Crystal	Symmetry	System	Functional	Remark	Result
C12H17NO2	P21	-	ML-HSE	-	estimated band gap 5.1 eV
Si16O31	P312	O vacancy	ML-r2SCAN with HSE06 band edges	further charges may be stable	(+1/0) thermodynamic transition level above the valence band edge 1.8 eV
CrLi2MnO4	C2/m, no. 12	-	ML-r2SCAN0	-	high-frequency relative permittivity 4.1
P2Ru2Se	P-3m1, no. 164	-	ML-r2SCAN+rVV10	-	E_f -0.4 eV/atom
non-crystalline Se-Te-Al (26 at.% Te and 12 at.% Al, balance Se)	-	-	ML-r2SCAN+D3	a learned potential made the glass	formation energy per atom (ΔE_f) -0.1 eV/atom
Cd3Cl8Eu	R-3m, no. 166	-	ML-r2SCAN+rVV10	-	effective mass of electrons 0.4 m0
Mg9Pd24Pt5Sc4	P-3m1, no. 164	-	ML-r²SCAN	-	E_f -0.7 eV/atom
Al4CrN2 (130) surface	Cmcm, no. 63	-	ML-RPBE	-	energy of adsorption of OH (GGA-RPBE) -1.4 eV
Mg5SSe4	Immm, no. 71	substitutional Br impurity at the Se site	ML-HSE	further charges may be stable	(+1/0) thermodynamic transition level above the valence band edge 2.7 eV
magnesium oxide (MgO)	Fm-3m, no. 225	(110) facet	ML-RPBE	-	energy of adsorption of N2 (GGA-RPBE) 1.9 eV
Nb2Se–AlP(001) interface	-	-	ML-r2SCAN with HSE06 band edges	this method failed a lab check	E_c − E_F at the interface 0.7 eV
NaTa0.25Nb0.75O3/SrTiO3 on SrTi0.5Ge0.5O3(001)	-	-	an ML model of a dielectric-dependent hybrid + spin-orbit coupling	this method failed a lab check	band offset VBM(NaTa0.25Nb0.75O3) − VBM(SrTiO3) -0.4 eV
GaPPd5	P4/mmm, no. 123	-	ML-r²SCAN	-	E_f -0.6 eV/atom
a-SiO2/(Pr,In)O_x/a-HfO2 (Pr:In = 50:50 in the interlayer)	-	-	ML-r²SCAN	a learned potential made the glass; this method failed a lab check; the HfO2 is largely crystalline	V_t shift -0.41 V
K2CdSnTe4	I-42m	neutral Te vacancy, Te-rich	ML-r2SCAN+rVV10	-	ΔE_f 1.5 eV
In2Ti2O7	C2/m	Nb on Ti's site	ML-HSE	further charges may be stable	(+1/0) thermodynamic transition level above the valence band edge 4.2 eV
BaSnO3/PbHfO3 on LaSc0.5In0.5O3(001)	-	-	an ML model of a dielectric-dependent hybrid + spin-orbit coupling	this method failed a lab check	band offset VBM(BaSnO3) − VBM(PbHfO3) -1.3 eV
amorphous Si36Ti32Hf32 oxide	-	-	ML-r2SCAN+rVV10	a learned potential made the glass	gravimetric density 4.9 g/cc
CrO3Pd2 (001) surface	Cmmm, no. 65	-	ML-r²SCAN	-	work function 5.3 eV
niobium phosphide (NbP)	I41md, no. 109	(310) facet	ML-RPBE	-	RPBE adsorption energy of H -0.9 eV
single-layer WS2 supported on Fe(100)	-	-	ML-r2SCAN+rVV10	-	work per unit area to rigidly separate the interface 1.1 J/m^2
monolayer WSSe (S side down) on Ni(111)	-	-	ML-r2SCAN+rVV10	-	work per unit area to rigidly separate the interface 1.3 J/m^2
HfC–Ge(001) interface	-	-	ML-r2SCAN with HSE06 band edges	this method failed a lab check	E_c − E_F at the interface 0.5 eV
C8H24Cl6N2Re	Fm-3m, no. 225	-	ML-r2SCAN+rVV10	-	effective mass of electrons 19 m0